compound  symmetry  system  method  isotopically pure lattice thermal conductivity [W/(m K)]
monoclinic HfLaSbO₆  P2₁/c  T = 300 K  ML-r²SCAN  3.6
Y2CF2  P-3m1  at 300 K  ML-r²SCAN  7.4